Approximate values from a learned model for possibly hypothetical materials:

Ba$_{3}$Zr$_{4}$Zn$_{3}$S$_{5}$O$_{9}$ [Pc], T = 300 K by ML-DFT-r2SCAN => isotopically pure lattice thermal conductivity 1.88 W/(m K)
strontium aluminum chloride (Sr₂AlCl₇) [C2/c] by ML-DFT-r2SCAN => mean lattice thermal conductivity with one isotope of each element at 300 K by the Boltzmann equation in r2SCAN 0.52 W/(m K)
Rb2PtS2 [P2/m] by ML-r2SCAN+rVV10 => mean lattice thermal conductivity with one isotope of each element at 300 K by the Boltzmann equation in r2SCAN 3.15 W/(m K)
Tm(ZrO$_{3}$)F [P2$_{1}$/c], T = 300 K by ML-DFT-r2SCAN => isotopically pure lattice thermal conductivity 4.3 W/(m K)
thallium bismuth telluride [R$\bar{3}$m], T = 300 K by ML-r2SCAN+rVV10 => isotopically pure lattice thermal conductivity 0.98 W/(m K)
Sr$_{6}$Bi$_{2}$Al$_{12}$O$_{27}$ [P$\bar{3}$], T = 300 K by ML-DFT-r2SCAN => isotopically pure lattice thermal conductivity 1.76 W/(m K)
Dy$_{2}$HgS$_{4}$ [Fd$\bar{3}$m], T = 300 K by ML-r2SCAN+rVV10 => isotopically pure lattice thermal conductivity 1.86 W/(m K)
C2H6Te2 [C2/c], at 300 K by ML-DFT-r2SCAN => isotopically pure lattice thermal conductivity 1.69 W/(m K)
ZrRhSb [F$\bar{4}$3m], T = 300 K by ML-DFT-r2SCAN => isotopically pure lattice thermal conductivity 20.9 W/(m K)
RbLiMnSe2 [I-4m2], at 300 K by ML-r2SCAN+rVV10 => isotopically pure lattice thermal conductivity 2.29 W/(m K)
BiIn$_{2}$S$_{4}$ [P4/nnc], T = 300 K by ML-DFT-r2SCAN => isotopically pure lattice thermal conductivity 2.26 W/(m K)
Ba$_{7}$Li$_{14}$Si$_{7}$Se$_{33}$S [C2/m] by ML-DFT-r2SCAN => mean lattice thermal conductivity with one isotope of each element at 300 K by the Boltzmann equation in r2SCAN 0.59 W/(m K)